Approximate values from a learned model for known or invented materials (not calculations).

[ML-r²SCAN+D3] a-Ga–Ge–As–S (16 at.% Ga, 26 at.% Ge, 22 at.% As and 36 at.% S) (remark: a learned potential made the glass): predicted band gap Eg excluding band-tail states = 1.57 eV
[ML-DFT-r2SCAN] B1 Co3 Cu1 Sc1 in R3m, rhombohedral (remark: without LO-TO splitting): highest phonon wavenumber at q = 0 (without LO–TO splitting) = 614 1/cm
[ML-r²SCAN+rVV10] amorphous P54Fe32La14 oxide (remark: a learned potential made the glass): formation energy E_f = -2.61 eV atom⁻¹
[ML-DFT-r2SCAN] DyRhZn in Pnma: G = 32.3 GPa
[ML-r²SCAN+U+rVV10] Br2 Fe5 O12 Te4 in C2/c, monoclinic: electron band mass = 3.0 m₀
[ML-DFT-r2SCAN] body-centered tetragonal In, dilute Co impurity: impurity solution energy relative to its pure element = 1.48 eV
[ML-r²SCAN+rVV10 with HSE06 band edges] As2 Cd4 Hg2 S2 Se7 in Cmc2₁, orthorhombic, Feᵢ, growth conditions giving the lowest defect formation energy (remark: further charges may be stable): E_form (EF at midgap) = 1.59 eV
[ML-DFT-r2SCAN] Rb2U3O8(IO3)4 in P-1: ΔEf = -1.81 eV atom⁻¹
[ML-r²SCAN+rVV10 with HSE06 band edges] Fe(110)/K-terminated KMgF₃(001) interface: Schottky barrier Φn = 4.22 eV
[ML-r²SCAN with HSE06's shift] a-W–Ag–Ge–Te (19 at.% W, 10 at.% Ag, 41 at.% Ge and 30 at.% Te) (remark: a learned potential made the glass; this method failed a lab check): predicted Tauc bandgap Eg = 0.85 eV
[ML-r²SCAN+rVV10] I1 O1 Rb3 in Pnma, orthorhombic (remark: without LO-TO splitting): highest phonon wavenumber at q = 0 (without LO–TO splitting) = 301 1/cm
[ML-DFT-r2SCAN] Al1 F6 Sc1 in R3̄, rhombohedral: electron band mass = 13.0 m₀